BaAl₂C₂ (barium aluminum carbide) (#140) by ML-DFT (r2SCAN) → K0 97 GPa